# Estimates from a network trained on simulations for possibly hypothetical materials

Crystal	Method	Remark	Work of separation W_sep without relaxation [J m-2]
interface between BeTi and amorphous HfO2	ML-DFT-r2SCAN	a learned potential made the glass	3.90
interface between InIr and amorphous Al2O3	ML-DFT-r2SCAN	a learned potential made the glass	0.72
interface between crystalline W3Ir and amorphous ZrO2, interfacial oxygen 7 nm⁻²	ML-DFT-r2SCAN	a learned potential made the glass	2.56
interface between crystalline W3TiN4 and amorphous HfO2	ML-DFT-r2SCAN	a learned potential made the glass	2.39